Estimates from a network trained on simulations for known or invented materials (not first-principles results):

Formula & Functional & Remark & Result \\
\hline
Sr0.5Ca0.5SnO3/KNbO3 on SrTiO3(001) & an ML model of a dielectric-dependent hybrid + spin-orbit coupling & this method failed a lab check & hole barrier from the first layer into the second layer -0.63 eV \\
Ti(0001) on BaWO4(101) (scheelite structure) & ML-r²SCAN+rVV10 with HSE06 band edges & - & electron injection barrier 1.10 eV \\
amorphous indium-antimony-selenium (19 at.% In, 11 at.% Sb and 70 at.% Se) & ML-r²SCAN with HSE06's shift & a learned potential made the glass; this method failed a lab check & predicted Tauc optical gap 1.27 eV \\
fluorite-type nickel disilicide (110)/orthorhombic CsCuO(110) contact & ML-r²SCAN+rVV10 with HSE06 band edges & this method failed a lab check & electron injection barrier 1.56 eV \\